Ti4Zn3Sn (Pmma) | ML-DFT-r2SCAN | absorption of a small sphere in water (700 to 1350 nm) 5.3 μm²/μm³
RhIrPd (P4/mmm) | ML-DFT-r2SCAN | absorption of a small sphere in water (700 to 1350 nm) 1.5 μm²/μm³
samarium rhodium antimonide (SmRhSb) (Pnma, no. 62) | ML-DFT-r2SCAN | absorption of a small sphere in water (700 to 1350 nm) 7.8 μm²/μm³
Ru4Al3P2 (P4/mmm) | ML-DFT-r2SCAN | absorption of a small sphere in water (700 to 1350 nm) 6.0 μm²/μm³